Surrogate-model predictions for known or invented materials (not first-principles results):

We ran ML-r²SCAN+rVV10 and r²SCAN on NaInSeS [I212121] and found that its polaronic binding energy of a hole is 51 meV.
We ran ML-r²SCAN+rVV10 with HSE06 band edges on ZnSe(111)B/CdTe(110) and found that its ΔEc (film relative to the substrate) is 0.6 eV.
When the magnesium hafnium titanium nitride Mg₃Hf₂TiN₆ [R3, #146] is calculated with ML-HSE06, the refractive index n is 2.7.
When InH₂PO₃ [Pna2₁, #33] is calculated with ML-r2SCAN, the estimated minimum direct band gap with spin-orbit coupling is 4.4 eV.
When the W-Ni-Pd compound WNiPd₂ [Pmmm, #47] is calculated with ML-r2SCAN, the quasi-static Q_LSPR (−ε1/ε2) at 633 nm is 0.1.
When MgPS₂Br [C2/m, #12] is calculated with ML-r²SCAN+rVV10 shifted to the HSE06 gap, the direct absorption onset at α = 1 μm⁻¹ is 3.1 eV.
When P63/mmc WS2(0001) on Pm-3m BaSnO3(100) is calculated with ML-r²SCAN+rVV10, the shortest interatomic distance across the interface is 2.9 angstrom.
When RbNa2TaO4 [I-42m] is calculated with ML-HSE06, the birefringence magnitude is 0.01.